interface of Al0.5625Ga0.4375As0.4375Sb0.5625 with In0.75Al0.25As0.875Sb0.125 (substrate: InP(001)) by ML-HSE06 + spin-orbit coupling (remark: this method failed a lab check) => electron barrier from the first layer into the second -0.88 eV